Surrogate-model predictions

ML-r2SCAN+rVV10 predicts that NaTl-type LiGa(111)/cubic ZrRh3(110) has an interfacial work of separation of 3.31 J m-2.

ML-r2SCAN+rVV10 predicts that cubic YPt3(111)/tetragonal BaNb4O6(001) has an interfacial work of separation of 1.81 J m-2.

ML-r2SCAN+rVV10 predicts that hexagonal HfB2(11-20)/tetragonal KAgO(110) (remark: this method failed a lab check: work of separation) has an interfacial work of separation of 1.79 J m-2.

ML-r2SCAN+rVV10 gives α-W(100)/tetragonal Cu2CdSnS4(103) (remark: this method failed a lab check: work of separation) an interfacial work of separation of 3.29 J m-2.

ML-r2SCAN+rVV10 gives Pnma MoO3(100) on Pnnm InS(100) an interfacial work of separation of 0.25 J m-2.

ML-r2SCAN+rVV10 predicts that I4/mcm Ta5Ge3(110) on R-3m B6P(0001) (remark: this method failed a lab check: work of separation) has an interfacial work of separation of 4.12 J m-2.

ML-r2SCAN+rVV10 gives α-Ta(100)/hexagonal Pt2Ge(10-11) an interfacial work of separation of 5.38 J m-2.

ML-r2SCAN+rVV10 predicts that CsCl-type NdHg(111)/orthorhombic RuGa2(001) (remark: this method failed a lab check: work of separation) has an interfacial work of separation of 2.36 J m-2.

ML-r2SCAN+rVV10 predicts that hexagonal Ti2AlC(0001)/orthorhombic SrBi2Ta2O9(110) (remark: this method failed a lab check: work of separation) has an interfacial work of separation of 4.15 J m-2.

ML-r2SCAN+rVV10 gives hexagonal Cr2AlC(0001)/M-LiTa3O8(110) (remark: this method failed a lab check: work of separation) an interfacial work of separation of 1.86 J m-2.

ML-r2SCAN+rVV10 predicts that hexagonal WC(11-20)/cubic YH2(110) has an interfacial work of separation of 3.58 J m-2.

ML-r2SCAN+rVV10 gives MAX-phase Ti2GaN(0001)/orthorhombic Pd2B(110) an interfacial work of separation of 3.96 J m-2.

ML-r2SCAN+rVV10 gives B2 TiTc(110)/CsCl-type SmRh(100) an interfacial work of separation of 4.32 J m-2.

ML-r2SCAN+rVV10 gives Al(111) on SrHfO3(001) (orthorhombic perovskite structure) (remark: this method failed a lab check: a work of adhesion's change between two substrates) an interfacial work of separation of 1.2 J m-2.

ML-r2SCAN+rVV10 predicts that hexagonal BN(0001)/tetragonal BaTe2(100) has an interfacial work of separation of 0.27 J m-2.

ML-r2SCAN+rVV10 gives Fm-3m ThO2(110) on Pnma LaGaO3(001) an interfacial work of separation of 1.46 J m-2.

ML-r2SCAN+rVV10 predicts that P4/nmm Ta2Se(001) on Fm-3m NaF(100) (remark: this method failed a lab check: work of separation) has an interfacial work of separation of 0.27 J m-2.

ML-r2SCAN+rVV10 gives cubic Nb3Sn(100)/rhombohedral HgIn(01-12) an interfacial work of separation of 2.3 J m-2.

ML-r2SCAN+rVV10 gives tetragonal Si3Ge(112) [diamond structure (110)]/tetragonal CuBSe2(101) an interfacial work of separation of 1.43 J m-2.

ML-r2SCAN+rVV10 predicts that orthorhombic PtSi(011)/orthorhombic IrGe(011) has an interfacial work of separation of 3.51 J m-2.

ML-r2SCAN+rVV10 gives NiAl(110) on TaSi2(11−21) (C40 structure) (remark: this method has passed no lab check, and failed one on pairs that react) an interfacial work of separation of 3.07 J m-2.

ML-r2SCAN+rVV10 predicts that Pm-3n Mo3Ga(110) on Fd-3m Bi2Ir2O7(110) has an interfacial work of separation of 4.09 J m-2.

ML-r2SCAN+rVV10 predicts that the KBr(110)/Cr(110) interface (remark: this method failed a lab check: a work of adhesion's change between two substrates) has an interfacial work of separation of 0.51 J m-2.

ML-r2SCAN+rVV10 gives the MoB(112)/Pt(001) interface (remark: this method has passed no lab check, and failed one on pairs that react) an interfacial work of separation of 4.59 J m-2.

ML-r2SCAN+rVV10 predicts that P4/mmm TiAl(001) on Im-3m W(111) has an interfacial work of separation of 4.91 J m-2.

ML-r2SCAN+rVV10 gives orthorhombic SrSn(010)/cubic AuZn(110) an interfacial work of separation of 1.39 J m-2.

ML-r2SCAN+rVV10 predicts that CsCl-type ThTe(111)/L12 NbRh3(100) has an interfacial work of separation of 3.84 J m-2.

ML-r2SCAN+rVV10 predicts that bcc Li(111)/hexagonal BaNiO3(10-10) (remark: this method failed a lab check: work of separation) has an interfacial work of separation of 2.12 J m-2.

ML-r2SCAN+rVV10 gives rhombohedral Ga2O3(01-12)/cubic HfO2(110) an interfacial work of separation of 2.1 J m-2.

ML-r2SCAN+rVV10 predicts that hexagonal Sc5Si3(0001)/hexagonal MnTe(10-10) (remark: this method failed a lab check: work of separation) has an interfacial work of separation of 1.7 J m-2.

ML-r2SCAN+rVV10 predicts that R-3 ZnSnF6(01-12) on F-43m BeSe(110) has an interfacial work of separation of 0.76 J m-2.

ML-r2SCAN+rVV10 predicts that perovskite CaSnO3(100)/spinel MgSc2S4(110) has an interfacial work of separation of 1.12 J m-2.